Mg3FeO4 (space group Pm-3m) by ML-HSE06, on the structure from r2SCAN+U => electronic permittivity 3.49